Rough figures, taken from calculations and perturbed at random.

When P migration by the interstitial mechanism in Al2O3 (C2/m, θ-phase, charge -1) (remark: The lowest form's or the saddle's largest moves, in the smaller cell and then in HSE06, add up to over 0.8 Å, so HSE06's value is less sure) is treated with approximate HSE06, the ΔEm ([0 1 0] direction) is about 0.5 eV.
For the migration barrier in the (0 0 1) plane for Mn hopping between interstitial positions in wurtzite GaN (q=+2, unpaired electrons: 5), the approximate r²SCAN value is 1.55 eV.
For Zn hopping between interstitial positions in zinc-blende GaP (q=0), we find the approximate HSE06 3D migration barrier to be about 1.05 eV.
We consider Ru migration by the interstitial mechanism in HfO2 (Pca21, polar orthorhombic, charge +1, unpaired electrons: 1), for which the approximate r²SCAN ΔEm ([0 0 1] direction) is about 2.63 eV.
The 3D migration barrier that approximate HSE06 assigns to vacancy-assisted diffusion of substitutional S on O sites in bixbyite Y2O3 (q=+2) is about 3.3 eV.
Approximate r²SCAN predicts the 3D migration barrier for vacancy-assisted diffusion of substitutional Ni on Zn sites in zinc-blende ZnTe (q=-2, unpaired electrons: 2) to be about 1.50 eV.
Method: approximate r²SCAN; property: migration barrier in the (0 0 1) plane; structure: Cr hopping between interstitial positions in bulk 2H-WSe2 (q=+1, unpaired electrons: 5); value: about 0.63 eV.
For He hopping between interstitial positions in diamond-cubic Ge (q=0), we find the approximate r²SCAN 3D migration barrier to be about 0.83 eV.
Evaluating the 3D migration barrier for vacancy-assisted diffusion of substitutional Sn on Ga sites in zinc-blende GaAs (q=-2) with approximate HSE06 gives about 2.73 eV.
Going by approximate r²SCAN, the 3D migration barrier for S hopping between interstitial positions in garnet Y3Al5O12 (q=+2) should be about 1.29 eV.
Modelling Ge migration by the interstitial mechanism in Si3N4 (P63/m, β-phase, charge 0) with approximate r²SCAN, one finds that the ΔEm ([0 0 1] direction) is 0.15 eV.
Approximate HSE06 puts the 3D migration barrier for La hopping between interstitial positions in zinc-blende InP (q=+3) at about 0.80 eV.
Approximate HSE06 puts the ΔEm ([0 0 1] direction) for S hopping between interstitial positions in rutile SnO2 (q=+2) at 1.19 eV.
Going by approximate HSE06, the migration barrier in the (0 0 1) plane for He hopping between interstitial positions in ordered zinc-blende InGaAs2 (q=0) should be 0.1 eV.
We report the approximate HSE06 3D migration barrier for S migration by the vacancy mechanism in BN (F-43m, zinc-blende, on N's site, paired with a vacancy of N, charge +2) as 7.11 eV.
